ML estimates (not simulated directly):

ML-DFT-HSE06 gives Ag12Pb4O16Te3Se (R3) an estimated minimum direct band gap of 2.4 eV.
ML-DFT-HSE06 predicts that CrSnTaO6 (P-31c) has an estimated minimum direct band gap of 4.0 eV.
ML-r2SCAN+U gives Sr2SiO4 (distrontium silicate) (Pnma) an estimated minimum direct band gap of 4.6 eV.
ML-r2SCAN+U predicts that NdMo2Br11 (Pnma) (remark: 4f levels left out) has an estimated minimum direct band gap of 1.0 eV.